Estimates for ideal, clean interfaces

At the estimated r2SCAN+rVV10 level, rhombohedral NaNO3(0001) covered by cubic Li(111) (remark: this method failed a lab check: work of separation) shows a W_sep of 2.29 J/m^2.

According to estimated r2SCAN+rVV10, the Sn(100)/WSi2(110) interface (remark: this method has passed no lab check, and failed one on pairs that react) has a W_sep of 1.76 J/m^2.

At the estimated r2SCAN+rVV10 level, orthorhombic Ru5Si3(100) covered by cubic Au(110) shows a W_sep of 2.98 J/m^2.

At the estimated r2SCAN+rVV10 level, cubic Ag(110) covered by cubic Mo3Si(110) shows a W_sep of 3.3 J/m^2.

At the estimated r2SCAN+rVV10 level, Fm-3m LaMg3(100) on Fm-3m Cs2TeBr6(100) (remark: this method failed a lab check: work of separation) shows a W_sep of 1.1 J/m^2.

At the estimated r2SCAN+rVV10 level, the NiAl(110)/anatase-type TiO2(001) interface (remark: this method failed a lab check: a work of adhesion's change between two substrates) shows a W_sep of 1.2 J/m^2.

According to estimated r2SCAN+rVV10, orthorhombic Au2O3(110) covered by tetragonal ThOS(001) has a W_sep of 2.5 J/m^2.

At the estimated r2SCAN+rVV10 level, monoclinic Gd3BiO3(100) covered by hexagonal MoC(10-10) (remark: this method failed a lab check: work of separation) shows a W_sep of 2.49 J/m^2.

At the estimated r2SCAN+rVV10 level, orthorhombic NiGe(011) covered by cubic LuIr2(100) shows a W_sep of 3.78 J/m^2.

According to estimated r2SCAN+rVV10, P21/m ZrS3(001) on I-42d CuGaS2(110) has a W_sep of 0.35 J/m^2.

At the estimated r2SCAN+rVV10 level, tetragonal MgF2(100) covered by monoclinic YNbO4(010) shows a W_sep of 1.1 J/m^2.

According to estimated r2SCAN+rVV10, cubic Ta(110) covered by orthorhombic PdGe(011) has a W_sep of 3.51 J/m^2.